formula, symmetry, case, method, remark, result
Ag2SeSnTe2, Cmc21, "point defect V_Ag (q = 0), silver chemical potential at its upper limit", ML-r2SCAN+rVV10, -, defect formation enthalpy ΔHf 0.31 eV
W, Pm-3n, dilute Ge impurity, ML-r²SCAN, -, heat of solution ΔH_sol from the pure element 0.83 eV
NiSi2(111)–SnO monolayer interface, -, -, ML-r2SCAN+rVV10 with HSE06 band edges, this method failed a lab check, electron barrier height 1.65 eV
MgNbO6W, P21212, -, ML-r2SCAN+U, -, modulus of elasticity in shear 76 GPa
K4AlGa7Au4O16, P21212, -, ML-r²SCAN, -, high-frequency relative permittivity 3.69
NiO3Y, Pnma, "migration of the O vacancy, path: the easiest", ML-r2SCAN+U on a learned potential's paths, -, activation energy for migration 0.86 eV
Ni(001)/OsB2(210), -, -, ML-r2SCAN+rVV10, this method failed a lab check, W_sep 4.08 J/m^2
amorphous 84P2O5–16La2O3 (mol%), -, -, ML-r2SCAN with HSE06's shift, a learned potential made the glass; this method failed a lab check, estimated Tauc optical gap 6.95 eV
amorphous Ba43Bi43Al14 oxide, -, -, ML-r2SCAN+rVV10, a learned potential made the glass, formation energy per atom (E_form) -2.27 eV/atom
a-Si0.75Al0.25O0.977N0.599, -, -, ML-HSE06, a learned potential made the glass, estimated Eg (with band tails) 4.64 eV
"Si1−xGex (x = 0.75)–Cd0.9375Mg0.0625S0.875Te0.125 heterointerface, pseudomorphic on Si0.75Sn0.25(001)", -, -, ML-HSE06 + SOC, this method failed a lab check, conduction band offset ΔEc (positive if lower in Si0.25Ge0.75) -0.35 eV
Mo2O9Sr3Zr, C2, -, ML-r2SCAN+U, -, electron band mass 2.04 m₀